We used a machine-learned model to estimate what the named method would give for every value below; these are not calculations or measurements. Some random noise has been added.

Estimated pair binding energy for one Al atom in an interstitial position and the Br-on-As substitution on neighbouring sites in zinc-blende BAs (remark: all defects neutral) (ML-estimated HSE06): about 0.5 eV.
At the ML-estimated HSE06 level, the pair binding energy for a complex of Bi substituting for S and one Zr atom adsorbed on the sheet at nearest-neighbour separation in monolayer WS2 (remark: all defects neutral) is about 2.29 eV.
We report the ML-estimated HSE06 neutral-state binding energy for zinc-blende ZnTe with Sc at a site normally held by Zn sitting right next to the Zr interstitial as about 0.6 eV.
The entry for the 1NN complex of the H_O substitutional defect with Bi at a site normally held by Zn in InGaZnO4 (remark: all defects neutral) records the ML-estimated HSE06 pair binding energy as 1.89 eV.
